Values estimated by a neural network for possibly hypothetical materials (not first-principles results).

crystal	space group	system	theory	surface energy [J/m²]
Ag₂Pt	Fd-3m	(211) surface	ML-r²SCAN	1.23
Fr2KCrF6	Fm-3m	(331) surface	ML-r²SCAN+U	0.40